Surrogate-model predictions

baddeleyite (ZrO2), Vac(O)–Li(i) center; surrogate HSE06 hybrid DFT (remark: shallow levels aren't counted); ε(3+/+) − Ev: 3.45 eV
wurtzite GaN, Si(N)–O(i) center; surrogate HSE06 hybrid DFT (remark: shallow levels aren't counted); ε(0/−) − Ev: 1.94 eV
cubic Y2O3 (space group Ia-3, #206), Be(Y)–Co(i) center; estimated HSE06 hybrid DFT (remark: shallow levels aren't counted); ε(+/0) − Ev: 2.88 eV
α-Al2O3, Ba(Al)–Vac(Al) center; ML-HSE06 hybrid DFT (remark: shallow levels aren't counted); ε(+/0) − Ev: 1.36 eV
ZnGaInO4 (space group P2/m, #10), Ba(Zn)–Ca(Zn) center, an ordered alloy; estimated HSE06 hybrid DFT (remark: shallow levels aren't counted); ε(2+/+) − Ev: 0.16 eV
alpha-quartz SiO2 (space group P3221), Be on Si's site next to interstitial Li; ML-HSE06 hybrid DFT (remark: shallow levels aren't counted); ε(0/−) − Ev: 1.76 eV
m-HfO2, K(i)–N(i) center; ML-estimated HSE06 hybrid DFT (remark: shallow levels aren't counted); ε(3+/2+) − Ev: 1.79 eV
zinc-blende ZnSe (space group F-43m), O on Se's site next to interstitial H; ML-HSE06 hybrid DFT (remark: shallow levels aren't counted); ε(+/−) − Ev: 1.86 eV
MgO (space group Fm-3m, #225), Be(i)–K(i) center; estimated HSE06 hybrid DFT (remark: shallow levels aren't counted); ε(+/0) − Ev: 6.46 eV
4H-SiC (space group P63mc, #186), O(Si)–Sn(C) center; ML-HSE06 hybrid DFT (remark: shallow levels aren't counted); ε(0/−) − Ev: 2.79 eV
zinc-blende GaAs (space group F-43m), interstitial Be next to interstitial Li; estimated HSE06 hybrid DFT (remark: shallow levels aren't counted); ε(3+/+) − Ev: 0.58 eV
wurtzite AlN (space group P63mc, #186), P(N)–Sc(Al) center; ML-HSE06 hybrid DFT (remark: shallow levels aren't counted); ε(2+/+) − Ev: 0.7 eV
rutile SnO2 (space group P42/mnm), Cl on O's site next to a vacancy of O; ML-predicted HSE06 hybrid DFT (remark: shallow levels aren't counted); ε(3+/+) − Ev: 2.04 eV
HfZrO4 (space group Pc), Cd on Hf's site next to Mg on Hf's site, an ordered alloy; surrogate HSE06 hybrid DFT (remark: shallow levels aren't counted); ε(2−/4−) − Ev: 1.77 eV
β-Si3N4, Li(Si)–Zr(Si) center; ML-HSE06 hybrid DFT (remark: shallow levels aren't counted); ε(+/0) − Ev: 0.33 eV
rutile TiO2, As(Ti)–F(i) center; ML-estimated HSE06 hybrid DFT (remark: shallow levels aren't counted); ε(+/0) − Ev: 0.64 eV